Machine-learning estimates, not calculations

* Pt₃Te₄(0001)/Nb₂AlC(0001) interface: ML-estimated r2SCAN+rVV10 work of interfacial separation 2.56 J/m²
* Mn₃Ga(001)/SrH₂(001) interface: ML-estimated r2SCAN+rVV10 (remark: this method failed a lab check: work of separation) work of interfacial separation 1.24 J/m²
* Ca(110)/As(0001) interface: ML-estimated r2SCAN+rVV10 work of interfacial separation 1.97 J/m²
* Al(100)/MnO₂(100) interface: ML-estimated r2SCAN+rVV10 (remark: this method failed a lab check: work of separation) work of interfacial separation 3.71 J/m²
* Os(0001) on MgAl2O4(001) (spinel structure): ML-estimated r2SCAN+rVV10 (remark: this method failed a lab check: a work of adhesion's change between two substrates) work of separation (WoS) 0.9 J/m²
* YbHg(110)/Cs₂TeCl₆(110) interface: ML-estimated r2SCAN+rVV10 (remark: this method failed a lab check: work of separation) work of interfacial separation 1.44 J/m²
* Pm-3m Ba3SnO(100) on Fd-3m ZrW2(110): ML-estimated r2SCAN+rVV10 work of interfacial separation 2.2 J/m²
* HfH₂(112)/cubic CuI(110) interface: ML-estimated r2SCAN+rVV10 (remark: this method failed a lab check: work of separation) work of interfacial separation 1.02 J/m²
* InP(110)/ZnAl₂S₄(110) interface: ML-estimated r2SCAN+rVV10 work of interfacial separation 0.62 J/m²
* P6422 TaSi2(10-10) on I4/mmm In(001): ML-estimated r2SCAN+rVV10 work of interfacial separation 2.03 J/m²
* KH(110)/InGaO₃(112̄0) interface: ML-estimated r2SCAN+rVV10 work of interfacial separation 1.41 J/m²
* TiAlN₂(001) [rock salt (100)]/Te(101̄0) interface: ML-estimated r2SCAN+rVV10 (remark: this method failed a lab check: work of separation) work of interfacial separation 1.19 J/m²